These calculated values have been blurred a little, so none is exact

[approximate HSE06 hybrid DFT] alpha-aluminum(III) oxide [R-3c, no. 167], complex of lanthanum substituting for aluminum and carbon substituting for oxygen (remark: C_O–La_Al(+4) may not be converged; the host may rearrange around C_O–La_Al(+2); the host may rearrange around C_O–La_Al(+4)): (4+/2+) charge transition level above the VBM = 2.01 eV
[approximate HSE06 hybrid DFT] ferroelectric orthorhombic hafnium(IV) oxide, complex of the hafnium vacancy and fluorine substituting for oxygen (remark: the host may rearrange around F_O–v_Hf(0); F_O–v_Hf can rearrange into a lower defect; the host may rearrange around v_Hf(-1); v_Hf can rearrange into a lower defect): binding energy of the complex for F_O[+] + V_Hf[−] → (F_O–V_Hf)[0] (energy cost of separating the pair) = 0.7 eV
[approximate HSE06 hybrid DFT] β-trisilicon tetranitride, complex of a hydrogen interstitial and oxygen substituting for nitrogen (remark: the host may rearrange around O_N(-1)): binding energy of the complex for O_N[−] + H_i[−] → (O_N–H_i)[2−] (energy cost of separating the pair) = -0.61 eV
[approximate HSE06 hybrid DFT] 4H-carborundum, vacancy-assisted diffusion of substitutional aluminum on silicon sites, q=-1, unpaired electrons: 2: migration barrier in the (0 0 1) plane = 5.13 eV